Crystal, Space group, System, Theory, Remark, Result
K2Mg2NHF2, P21/c, -, ML-r2SCAN meta-GGA, -, electronic permittivity by r2SCAN 2.76
manganese neodymium sulfide (MnNdS3), "Cc, monoclinic", -, ML-r2SCAN meta-GGA, -, shear modulus 29.6 GPa
CuScGe2N4, I-4, -, ML-r2SCAN meta-GGA, -, electronic permittivity by r2SCAN 7.02
Nd2O2(CO3) (neodymium oxycarbonate), "Cmcm, orthorhombic", (131) surface, ML-r2SCAN meta-GGA, 4f levels left out, ionization potential 5.93 eV